Estimates from a network trained on simulations for possibly hypothetical materials (not calculations):

With ML-r²SCAN+rVV10 with HSE06 band edges, we obtain for I-42d MgGeAs2(001) on R-3m B(10-11) a valence band lineup (film measured from the substrate) of -0.27 eV. With ML-r2SCAN meta-GGA, we obtain for LiZr$_{5}$Hg$_{4}$GeIr$_{2}$ (space group P-1, No. 2) a bulk resistivity at room temperature of 92 μΩ·cm. With ML-r²SCAN+rVV10, we obtain for Ge-S-Ga glass (29 at.% S and 21 at.% Ga, balance Ge) (remark: a learned potential made the glass) a modulus of elasticity in tension of 74 GPa. With ML-r2SCAN meta-GGA, we obtain for amorphous In63Cu29Zn8 oxide (remark: a learned potential made the glass) an ε(0) of 15.5. With ML-r2SCAN meta-GGA, we obtain for the (111) surface of TbZr2Zn (space group Pnma) an electron work function of 3.30 eV. Calculations on La$_{2}$GeBr$_{2}$ (space group P-3m1, No. 164) with ML-r²SCAN+D4 yield an estimated band gap of 0.61 eV. With ML-r²SCAN+rVV10, we obtain for monolayer HfS2 on Cu(111) an ideal work of separation (unrelaxed) of 0.96 J m⁻². Calculations on the (021) facet of Fe$_{2}$ZrO$_{5}$ (space group Cmcm, No. 63) (from the bulk band edges) with ML-r²SCAN+U yield an ionisation energy of 6.33 eV.